Pt4Sb (space group Fdd2) by ML-r²SCAN -> ε_2 at 633 nm 25.8
CaNiAs2 (space group #63) by ML-r²SCAN -> ε_2 at 633 nm 11.6
BaZr4Zn4 (space group #87) by ML-r²SCAN -> ε_2 at 633 nm 21.3
SrPd4As6 (space group #15) by ML-r²SCAN -> ε_2 at 633 nm 21.9
Ni3Al2S2 (space group R-3m) by ML-r²SCAN -> ε_2 at 633 nm 12.1
Sc12In12GaCu8Rh3 (space group Amm2) by ML-r²SCAN -> ε_2 at 633 nm 21.9
LiNi2Ge (space group P4/mmm) by ML-r²SCAN -> ε_2 at 633 nm 13.1
FePt3 (space group Fm-3m) by ML-r²SCAN -> ε_2 at 633 nm 31.6